Estimated by a model fitted to DFT

* PtSi(011) [Pnma] on top of Ca2SnO4(010) [Pbam]: ML-estimated r2SCAN+rVV10 (remark: this method failed a lab check: work of separation) ideal work of separation (W_sep) 2.1 J/m²
* CoPt(001) [P4/mmm] on top of NbSb2(001) [C2/m]: ML-estimated r2SCAN+rVV10 ideal work of separation (W_sep) 4.3 J/m²
* Pt2Ge3(100) [Pnma] on top of AlB2(0001) [P6/mmm]: ML-estimated r2SCAN+rVV10 ideal work of separation (W_sep) 3 J/m²
* Al(111) [Fm-3m] on top of Li3Sb(100) [Fm-3m]: ML-estimated r2SCAN+rVV10 (remark: this method failed a lab check: work of separation) ideal work of separation (W_sep) 0.8 J/m²
* Ag3Sn(001) [Pmmn] on top of ZnTe(100) [F-43m]: ML-estimated r2SCAN+rVV10 (remark: this method failed a lab check: work of separation) ideal work of separation (W_sep) 0.7 J/m²
* Pm-3m MgPd(111) on Pm-3n V3Si(111): ML-estimated r2SCAN+rVV10 ideal work of separation (W_sep) 3.6 J/m²
* P4/mbm Mo3B2(110) on Pnma SnSe(100): ML-estimated r2SCAN+rVV10 (remark: this method failed a lab check: work of separation) ideal work of separation (W_sep) 2.2 J/m²
* ZnSe(110) [F-43m] on top of CsPbBr3(100) [Pm-3m]: ML-estimated r2SCAN+rVV10 ideal work of separation (W_sep) 0.4 J/m²
* I41/a BaWO4(101) on R-3m KSmS2(0001): ML-estimated r2SCAN+rVV10 ideal work of separation (W_sep) 0.7 J/m²
* GdInO3(10-10) [P63cm] on top of BaSnO3(100) [Pm-3m]: ML-estimated r2SCAN+rVV10 ideal work of separation (W_sep) 1.8 J/m²
* TaS2(0001) [P63/mmc] on top of MoSe2(0001) [P63/mmc]: ML-estimated r2SCAN+rVV10 (remark: this method failed a lab check: work of separation) ideal work of separation (W_sep) 0.4 J/m²
* Pt2B(10-10) [P63/mmc] on top of MoSe2(0001) [P63/mmc]: ML-estimated r2SCAN+rVV10 (remark: this method failed a lab check: work of separation) ideal work of separation (W_sep) 0.9 J/m²